Approximate values from a learned model (not simulated directly)

We ran ML-r2SCAN+rVV10 on monoclinic C12H8CdN8 [C2/c, #15] and found that its energy spacing of the two uppermost valence bands is 0.001 eV.
We ran ML-r2SCAN+rVV10 on C12H14ZnN4O10 [P-1] and found that its energy spacing of the two uppermost valence bands is 0.042 eV.